Estimates, from a fitted model

For each compound: ML-estimated hardness [GPa]; ML-estimated melting temperature [K]
tetragonal Co1.9Mn0.1P (space group I4/mcm): 9.0, 1397
Nd2Zr1.93Ti0.07O7: 11.6, 2466
Co7.1Nb5.9: 13.4, 1619
BaLa6Ho3Sb5O25: 7.8, 2047
ZnCa2S3: 2.59, 1603
Mn9FeNiPt: 5.5, 1504
Ag2.52Ga0.48 (space group P-62m): 2.29, 986
Sr2Zn2SiGe3: 4.04, 1183
Hf0.51Nb0.49B2: 18.9, 3391
Zn2SnGd2: 3.08, 1382
Fe2SiO4F2: 7.1, 1320
Gd5Mg5Fe4Cu12Si6: 6.3, 1296
cubic Ni5Zn8 (space group I-43m): 4.15, 1145
Ag0.05N1.2Te0.7S2.9: 1.27, 454
AlVO4: 10.5, 1476
Ta0.99Re0.01: 1.22, 3187